| crystal | space group | case | functional | remark | result |
|---|---|---|---|---|---|
| glassy Zr0.84Ti0.15Ca0.01O1.99 | - | - | ML-DFT-r2SCAN | a learned potential made the glass | static relative permittivity 24 |
| Al0.875Ga0.125As0.6875P0.3125/ZnSe0.8125Te0.1875 grown on GaAs(001) | - | - | ML-HSE06 + spin-orbit coupling | this method failed a lab check | barrier height for electrons going from Al0.875Ga0.125As0.6875P0.3125 to ZnSe0.8125Te0.1875 0.0 eV |
| F-43m ZnTe(111)A on P63/mmc MoSe2(0001), fit 2 | - | - | ML-r2SCAN+rVV10 with HSE06 band edges | - | barrier height for holes going from ZnTe to MoSe2 0.7 eV |
| BaYCuTeSe2 | #63 | - | ML-DFT-HSE06 | - | estimated energy gap 1.4 eV |
| Fe23OsO24 | #164 | - | ML-r2SCAN+U | - | formation energy from the elements -1.4 eV per atom |
| glassy Ge29In15Se56 | - | - | ML-r2SCAN+rVV10 | a learned potential made the glass | gravimetric density 5.0 g/cc |
| CuSn2GaSe4 | #121 | Vac_Cu defect | ML-DFT-HSE06 | further charges may be stable | charge-state transition level (−1/0) referenced to the VBM 0.0 eV |
| WMnB2 | #119 | - | ML-DFT-r2SCAN | - | formation energy from the elements -0.4 eV per atom |